Machine-learning estimates, not calculations

crystal  space group  case  functional  result
tetragonal strontium titanate  -  Zn at the Ti position next to C at the Ti position  surrogate HSE  E<sub>bind</sub> (isolated defects minus complex) for Fermi level at the host's own trapped hole's level 0.54 eV
aluminum nitride (AlN)  -  Sc at the Al position next to Mg at the Al position  ML-estimated HSE  E<sub>bind</sub> (isolated defects minus complex) for n-type limit, E<sub>F</sub> = E<sub>c</sub> 0 eV
magnesium oxide (MgO)  -  interstitial Ni atom next to an interstitial Mn atom  ML-estimated HSE  E<sub>bind</sub> (isolated defects minus complex) for p-type limit, E<sub>F</sub> = E<sub>v</sub> -3.22 eV
ordered Hf<sub>0.5</sub>Zr<sub>0.5</sub>O<sub>2</sub>  No. 7  interstitial Li atom next to Ge at the Zr position, chemically ordered alloy  surrogate HSE  E<sub>bind</sub> (isolated defects minus complex) for Ge<sub>Zr</sub><sup>-2</sup> + Li<sub>i</sub><sup>+1</sup> -> (Ge<sub>Zr</sub>-Li<sub>i</sub>)<sup>-1</sup> 0.84 eV
monoclinic HfO2  P21/c  In on Hf's site next to interstitial Hf  ML-HSE  E<sub>bind</sub> (isolated defects minus complex) for In<sub>Hf</sub><sup>-1</sup> + Hf<sub>i</sub><sup>+4</sup> -> (In<sub>Hf</sub>-Hf<sub>i</sub>)<sup>+3</sup> 1.51 eV
4H-silicon carbide  No. 186  interstitial Ni atom next to Mg at the Si position  ML-HSE  E<sub>bind</sub> (isolated defects minus complex) for Mg<sub>Si</sub><sup>-1</sup> + Ni<sub>i</sub><sup>+1</sup> -> (Mg<sub>Si</sub>-Ni<sub>i</sub>)<sup>0</sup> 1.97 eV
alpha-quartz SiO2  P3221  C on O's site next to interstitial Be  estimated HSE  E<sub>bind</sub> (isolated defects minus complex) for neutral pair from neutral constituents 4.39 eV
beta-silicon nitride  -  missing N atom next to Ga at the Si position  ML-estimated HSE  E<sub>bind</sub> (isolated defects minus complex) for Ga<sub>Si</sub><sup>-1</sup> + v<sub>N</sub><sup>-1</sup> -> (Ga<sub>Si</sub>-v<sub>N</sub>)<sup>-2</sup> 0.04 eV
zinc selenide (ZnSe)  -  Ge at the Zn position next to Br at the Se position  ML-estimated HSE  E<sub>bind</sub> (isolated defects minus complex) for Br<sub>Se</sub><sup>+1</sup> + Ge<sub>Zn</sub><sup>+2</sup> -> (Br<sub>Se</sub>-Ge<sub>Zn</sub>)<sup>+3</sup> -1.02 eV
argutite (germanium dioxide)  -  Zn at the Ge position next to C at the Ge position  ML-estimated HSE  E<sub>bind</sub> (isolated defects minus complex) for C<sub>Ge</sub><sup>0</sup> + Zn<sub>Ge</sub><sup>0</sup> -> (C<sub>Ge</sub>-Zn<sub>Ge</sub>)<sup>0</sup> 1.01 eV
wurtzite GaN  P63mc  F on N's site next to Ga on N's site  estimated HSE  E<sub>bind</sub> (isolated defects minus complex) for E<sub>F</sub> = E<sub>v</sub> + E<sub>g</sub>/2 0.3 eV
alpha-alumina  -  missing Al atom next to Te at the O position  estimated HSE  E<sub>bind</sub> (isolated defects minus complex) for neutral pair from neutral constituents 6.21 eV
hexagonal La2O3  P-3m1  Al on La's site next to P on O's site  ML-estimated HSE  E<sub>bind</sub> (isolated defects minus complex) for Al<sub>La</sub><sup>0</sup> + P<sub>O</sub><sup>+7</sup> -> (Al<sub>La</sub>-P<sub>O</sub>)<sup>+7</sup> 1.79 eV
silicon (Si)  -  interstitial vanadium atom next to a substitutional Te dopant  estimated HSE  E<sub>bind</sub> (isolated defects minus complex) for Te<sub>Si</sub><sup>+1</sup> + vanadium<sub>i</sub><sup>+1</sup> -> (Te<sub>Si</sub>-vanadium<sub>i</sub>)<sup>+2</sup> 0.34 eV
2H-molybdenum disulfide  -  Hf at the Mo position next to Cl at the S position  ML-estimated HSE  E<sub>bind</sub> (isolated defects minus complex) for Cl<sub>S</sub><sup>+1</sup> + Hf<sub>Mo</sub><sup>-1</sup> -> (Cl<sub>S</sub>-Hf<sub>Mo</sub>)<sup>0</sup> 0.96 eV
gallium arsenide (GaAs)  -  Sn at the Ga position next to In at the Ga position  ML-predicted HSE  E<sub>bind</sub> (isolated defects minus complex) for E<sub>F</sub> = E<sub>v</sub> + E<sub>g</sub>/2 -0.02 eV
cuprite cuprous oxide  -  interstitial K atom next to Ca at the Cu position  estimated HSE  E<sub>bind</sub> (isolated defects minus complex) for p-type limit, E<sub>F</sub> = E<sub>v</sub> -0.34 eV
CuAu-I ordered InGaAs2  P-4m2  Si on Ga's site next to interstitial Fe, an ordered alloy  surrogate HSE  E<sub>bind</sub> (isolated defects minus complex) for n-type limit, E<sub>F</sub> = E<sub>c</sub> 0.06 eV
monoclinic zirconia  No. 14  O antisite on the Zr site next to K at the Zr position  ML-predicted HSE  E<sub>bind</sub> (isolated defects minus complex) for K<sub>Zr</sub><sup>-2</sup> + O<sub>Zr</sub><sup>0</sup> -> (K<sub>Zr</sub>-O<sub>Zr</sub>)<sup>-2</sup> 1.97 eV
hafnon (hafnium silicate)  -  P at the Hf position next to B at the Si position  surrogate HSE  E<sub>bind</sub> (isolated defects minus complex) for p-type limit, E<sub>F</sub> = E<sub>v</sub> 0.27 eV
cubic diamond (carbon)  -  interstitial Cr atom next to an interstitial Cl atom  ML-estimated HSE  E<sub>bind</sub> (isolated defects minus complex) for Cl<sub>i</sub><sup>+1</sup> + Cr<sub>i</sub><sup>+1</sup> -> (Cl<sub>i</sub>-Cr<sub>i</sub>)<sup>+2</sup> 0.96 eV
bixbyite yttrium oxide  -  Mn at the Y position next to Hf at the Y position  surrogate HSE  E<sub>bind</sub> (isolated defects minus complex) for Hf<sub>Y</sub><sup>0</sup> + Mn<sub>Y</sub><sup>-1</sup> -> (Hf<sub>Y</sub>-Mn<sub>Y</sub>)<sup>-1</sup> 0.59 eV
zinc oxide (ZnO)  -  interstitial Fe atom next to Nb at the Zn position  ML-HSE  E<sub>bind</sub> (isolated defects minus complex) for E<sub>F</sub> = E<sub>v</sub> + E<sub>g</sub>/2 -0.94 eV
gallium antimonide (GaSb)  -  interstitial F atom next to Si at the Ga position  estimated HSE  E<sub>bind</sub> (isolated defects minus complex) for Si<sub>Ga</sub><sup>+1</sup> + F<sub>i</sub><sup>-1</sup> -> (Si<sub>Ga</sub>-F<sub>i</sub>)<sup>0</sup> 0.41 eV